Q: What does ML-r2SCAN+rVV10 with HSE06 band edges give for the tetragonal TlSe(100)/orthorhombic Rb$_2$S$_3$(110) heterointerface?
A: The ΔE$_v$ (TlSe relative to Rb$_2$S$_3$) is 0.09 eV.